Compound, Symmetry, Functional, Drude plasma energy ħΩ_p [eV]
Dy₄NiGa₁₂, Im-3m, ML-r²SCAN, 3.52
Rh5Bi, C2/m, ML-r²SCAN, 3.94
Hf₂Tb₃Pd₄, P-3m1, ML-r²SCAN, 3.13
Sc₂VCo₅B₂, P4/mbm, ML-r²SCAN, 2.50